Calculated results with some random noise added

| Formula | Symmetry | System | Functional | Remark | Result |
|---|---|---|---|---|---|
| alpha-Al2O3 | R-3c | N on O's site next to interstitial Cu | approximate HSE06 | the host may rearrange around N_O–Cu_i(-2); the host may rearrange around Cu_i(-1) | binding energy (positive if they attract) (N_O(-1) + Cu_i(-1) → N_O–Cu_i(-2)) 0.15 eV |
| diamond-cubic germanium | Fd-3m, cubic | B–Bi defect pair (B(Ge)–Bi(Ge)) | approximate HSE06 | - | binding energy (positive if they attract) (B_Ge(-1) + Bi_Ge(+1) → B_Ge–Bi_Ge(0)) 0.17 eV |
| ordered Hf₀.₅Zr₀.₅O₂ | Pc, monoclinic | N–Sr defect pair (N(O)–Sr(Hf)), an ordered alloy | approximate HSE06 | - | binding energy (positive if they attract) (N_O(+2) + Sr_Hf(-2) → N_O–Sr_Hf(0)) 1.4 eV |
| wurtzite AlN | P63mc | Hf on Al's site next to Mg on Al's site | approximate HSE06 | - | binding energy (positive if they attract) (Hf_Al(+1) + Mg_Al(-1) → Hf_Al–Mg_Al(0)) 0.7 eV |
| cubic yttrium oxide | - | N–Si defect pair (N(O)–Si(Y)) | approximate HSE06 | - | binding energy (positive if they attract) (N_O(-1) + Si_Y(-1) → N_O–Si_Y(-2)) 0.3 eV |
| hexagonal boron nitride | - | C–Si defect pair (C(N)–Si(B)) | approximate HSE06 | - | binding energy (positive if they attract) (between neutral defects) 1.78 eV |
| 3C-SiC | F-43m | P on Si's site next to interstitial H | approximate HSE06 | - | binding energy (positive if they attract) (P_Si(+1) + H_i(+1) → P_Si–H_i(+2)) -0.65 eV |
| wurtzite gallium nitride | P6₃mc, hexagonal | As–P defect pair (As(N)–P(N)) | approximate HSE06 | - | binding energy (positive if they attract) (As_N(0) + P_N(0) → As_N–P_N(0)) -0.26 eV |
| silicon-I | - | Ga–Fe defect pair (Ga(Si)–Feᵢ) | approximate HSE06 | - | binding energy (positive if they attract) (Fermi level at the conduction band's bottom) 0.06 eV |
| monoclinic HfO2 | P21/c | C on O's site next to Mg on Hf's site | approximate HSE06 | the host may rearrange around C_O–Mg_Hf(+4); C_O–Mg_Hf(+4) may not be converged; the host may rearrange around C_O(+6); C_O(+6) may not be converged | binding energy (positive if they attract) (C_O(+6) + Mg_Hf(-2) → C_O–Mg_Hf(+4)) 4.24 eV |
| β-gallium oxide | - | Be–H defect pair (Be(Ga)–Hᵢ) | approximate HSE06 | - | binding energy (positive if they attract) (Fermi level at mid-gap) 1.07 eV |
| monoclinic zirconia | - | Ga–vacancy defect pair (Ga(Zr)–Vac(O)) | approximate HSE06 | - | binding energy (positive if they attract) (Ga_Zr(-1) + v_O(-1) → Ga_Zr–v_O(-2)) 1.18 eV |
| α-quartz silica | P3₂21, trigonal | C–N defect pair (C(Si)–N(O)) | approximate HSE06 | - | binding energy (positive if they attract) (C_Si(0) + N_O(-1) → C_Si–N_O(-1)) 0.77 eV |
| wurtzite beryllium oxide | - | B–F defect pair (B(Be)–F(O)) | approximate HSE06 | B_Be–F_O can rearrange into a lower defect | binding energy (positive if they attract) (between neutral defects) 3.12 eV |
| rhombohedral LaAlO3 | R-3c | Hf on Al's site next to a vacancy of La | approximate HSE06 | - | binding energy (positive if they attract) (Hf_Al(+1) + v_La(-3) → Hf_Al–v_La(-2)) 0.71 eV |
| β-silicon nitride | - | Mg–H defect pair (Mg(Si)–Hᵢ) | approximate HSE06 | - | binding energy (positive if they attract) (Mg_Si(-2) + H_i(-1) → Mg_Si–H_i(-3)) -0.7 eV |